Estimated by a model fitted to DFT

Task: estimate the ML-estimated r2SCAN+rVV10 result for a film of fcc Ag (111) on tetragonal Nb₄O₅ (201).
Answer: work of separation per unit area 1.35 J/m2

Task: estimate the ML-estimated r2SCAN+rVV10 result for a film of cubic MgPd (110) on tetragonal TiGa₃ (112).
Answer: work of separation per unit area 2.43 J/m2